Rough figures, taken from calculations and perturbed at random

* ordered Hf0.5Zr0.5O2 in Pc, No. 7, complex formed by interstitial H and Ta substituting for Hf, ordered alloy: approximate HSE06 (0/−) defect level below the bottom of the conduction band 0.99 eV